ML estimates for possibly hypothetical materials.

compound  symmetry  functional  valence band DOS mass [mₑ]
NaBa₃AgO₆  #167  ML-r2SCAN  8.1